Surrogate-model predictions

Crystal & Symmetry & System & Functional & Remark & Result \\
\hline
polar orthorhombic HfO2 & - & vanadium diffusing interstitially, triply positive & surrogate r2SCAN & - & migration barrier 2.56 eV \\
corundum (Al2O3) & - & C_Al-Cd_Al & surrogate HSE06 & - & association energy (Fermi energy at mid-gap, isolated defects minus complex) 0.96 eV \\
alpha-quartz SiO2 & No. 154 & Fe_Si-Te_O & ML-estimated HSE06 & - & association energy (Fe_Si¹⁻ + Te_O⁰ → (Fe_Si–Te_O)¹⁻, isolated defects minus complex) 0.69 eV \\
4H-SiC & No. 186 & La_Si-Si_C & ML-estimated HSE06 & - & association energy (La_Si¹⁻ + Si_C⁰ → (La_Si–Si_C)¹⁻, isolated defects minus complex) -0.14 eV \\
monoclinic ZrO2 & P21/c & Nb on Zr's site next to interstitial Cl & ML-estimated HSE06 & - & association energy (neutral defects, isolated defects minus complex) 0.66 eV \\
β-Ga2O3 & C2/m & W on Ga's site next to a vacancy of O & ML-estimated HSE06 & shallow levels aren't counted & transition level ε(4+/3+) measured from the VBM 1.78 eV \\
cubic Y2O3 & - & Ge_Y-Sb_Y & ML-estimated HSE06 & - & association energy (neutral defects, isolated defects minus complex) 0.7 eV \\
diamond cubic Si & Fd-3m & Zn on Si's site next to interstitial vanadium (V, which isn't a vacancy) & ML-estimated HSE06 & - & association energy (Zn_Si¹⁻ + vanadium_i²⁺ → (Zn_Si–vanadium_i)¹⁺, isolated defects minus complex) 1.96 eV \\
diamond-cubic Ge & - & migration of the Cr_Ge–V_Ge pair, singly positive & ML-predicted HSE06 & - & migration barrier 1.14 eV \\
anatase TiO2 & I41/amd & Ca on Ti's site next to N on O's site & ML-predicted HSE06 & - & association energy (Ca_Ti²⁻ + N_O⁵⁺ → (Ca_Ti–N_O)³⁺, isolated defects minus complex) 1.26 eV \\